Neural-network predictions for real and hypothetical materials (not first-principles results).

* MgRhGe4 (space group I4/mcm): ML-r2SCAN meta-GGA interconnect figure of merit ρλ 18.8 ×10⁻¹⁶ Ω m²
* Y2Ir2Ni (space group Immm): ML-r2SCAN meta-GGA interconnect figure of merit ρλ 19.2 ×10⁻¹⁶ Ω m²
* La2CuNi9 (space group P4/mmm): ML-r2SCAN meta-GGA interconnect figure of merit ρλ 17.7 ×10⁻¹⁶ Ω m²
* LaGa (space group Cmcm): ML-r2SCAN meta-GGA interconnect figure of merit ρλ 27.2 ×10⁻¹⁶ Ω m²
* HfPb (space group Pnma): ML-r2SCAN meta-GGA interconnect figure of merit ρλ 37.2 ×10⁻¹⁶ Ω m²
* Ti6Al6CrRe5Mo5Ir (space group C2/m): ML-r2SCAN meta-GGA interconnect figure of merit ρλ 28.1 ×10⁻¹⁶ Ω m²
* Mo3VRu4 (space group Pmmm): ML-r2SCAN meta-GGA interconnect figure of merit ρλ 7.7 ×10⁻¹⁶ Ω m²
* Zr12Ti9MnRu2 (space group I4/mmm): ML-r2SCAN meta-GGA interconnect figure of merit ρλ 18.1 ×10⁻¹⁶ Ω m²
* Y6SnTe3Se2 (space group Ibam): ML-r2SCAN+rVV10 interconnect figure of merit ρλ 23.8 ×10⁻¹⁶ Ω m²
* Sc2Ni3RuSi4 (space group P-4m2): ML-r2SCAN meta-GGA interconnect figure of merit ρλ 16.0 ×10⁻¹⁶ Ω m²
* Hf6Al9Fe14Ir5 (space group I4mm): ML-r2SCAN meta-GGA interconnect figure of merit ρλ 35.4 ×10⁻¹⁶ Ω m²
* Sc2Fe4Ni3C3 (space group Pmna): ML-r2SCAN meta-GGA interconnect figure of merit ρλ 33.5 ×10⁻¹⁶ Ω m²
* MnIr5Mg2 (space group I4/mmm): ML-r2SCAN meta-GGA interconnect figure of merit ρλ 12.7 ×10⁻¹⁶ Ω m²
* Ni4Co2Ru3 (space group C2/m): ML-r2SCAN meta-GGA interconnect figure of merit ρλ 10.7 ×10⁻¹⁶ Ω m²
* LaPt2Zn4 (space group P42/mnm): ML-r2SCAN meta-GGA interconnect figure of merit ρλ 15.4 ×10⁻¹⁶ Ω m²
* SrPr3HgRu (space group I-4): ML-r2SCAN+rVV10 interconnect figure of merit ρλ 35.5 ×10⁻¹⁶ Ω m²
* Zr2Ti14AlGa2C17 (space group Cmc21): ML-r2SCAN meta-GGA interconnect figure of merit ρλ 32.6 ×10⁻¹⁶ Ω m²
* ordered Y2CuSi3.5Sn0.5 (space group Cmcm): ML-r2SCAN meta-GGA interconnect figure of merit ρλ 25.2 ×10⁻¹⁶ Ω m²
* Ca6Sc5GeSb5 (space group C222): ML-r2SCAN meta-GGA interconnect figure of merit ρλ 52.4 ×10⁻¹⁶ Ω m²
* Ba8PdAg2 (space group C2/m): ML-r2SCAN meta-GGA interconnect figure of merit ρλ 50.9 ×10⁻¹⁶ Ω m²
* BaMg4SnIn2 (space group R-3m): ML-r2SCAN meta-GGA interconnect figure of merit ρλ 27.9 ×10⁻¹⁶ Ω m²
* Ca4RhSi (space group C2/c): ML-r2SCAN meta-GGA interconnect figure of merit ρλ 37.0 ×10⁻¹⁶ Ω m²
* Sc6Ir7Mg16 (space group Fm-3m): ML-r2SCAN meta-GGA interconnect figure of merit ρλ 24.5 ×10⁻¹⁶ Ω m²
* Sr2NiAgN (space group P4/mmm): ML-r2SCAN meta-GGA interconnect figure of merit ρλ 20.1 ×10⁻¹⁶ Ω m²